As4Ni4Ti3 (I-42m), C at the As position
functional: ML-r2SCAN+rVV10 with HSE06 band edges
remark: further charges may be stable
charge-state transition level (0/-1) referenced to the VBM: 0.32 eV

Ge2TeS (R3m), Ge vacancy
functional: ML-HSE06
remark: further charges may be stable
charge-state transition level (0/-1) referenced to the VBM: 0.02 eV

B2BiFO4 (P3_2), Sn at the Bi position
functional: ML-r2SCAN with HSE06 band edges
remark: further charges may be stable
charge-state transition level (0/-1) referenced to the VBM: 2.67 eV

IF3 (R-3c), interstitial Cu
functional: ML-r2SCAN with HSE06 band edges
remark: further charges may be stable
charge-state transition level (0/-1) referenced to the VBM: 2.55 eV

Rb2Se3V (Fmmm), N at the Se position
functional: ML-r2SCAN+rVV10 with HSE06 band edges
remark: further charges may be stable
charge-state transition level (0/-1) referenced to the VBM: 1.28 eV

BiRb4S8Y3 (Pna2_1), Sn at the Bi position
functional: ML-r2SCAN with HSE06 band edges
remark: further charges may be stable
charge-state transition level (0/-1) referenced to the VBM: 1.42 eV

Nb2O7Sn (Cm), vacancy on the Sn sublattice
functional: ML-DD-RSH-CAM
remark: further charges may be stable
charge-state transition level (0/-1) referenced to the VBM: 2.51 eV

CsKPtSe2 (Imm2), Ba at the K position
functional: ML-DD-RSH-CAM
remark: further charges may be stable
charge-state transition level (0/-1) referenced to the VBM: 2.63 eV